Surrogate-model predictions

cubic In2O3, Zr-on-In substitution in the first coordination shell of Si on the O sublattice by estimated HSE06 => neutral-state association energy 0.62 eV
orthorhombic Si2N2O, Cu_Si substitutional defect as a nearest neighbour of substitutional Al on the Si site by ML-HSE06 => binding energy (positive if they attract) (between neutral defects) 0.64 eV
zinc-blende InP, As_P-Mg_In complex by ML-estimated HSE06 => binding energy of the pair in charge state -1 0.03 eV
hexagonal La2O3, F substituting for O immediately neighbouring P at a site normally held by O by ML-HSE06 => charge-conserving binding energy for F_O(+1) + P_O(+5) → F_O–P_O(+6) -0.47 eV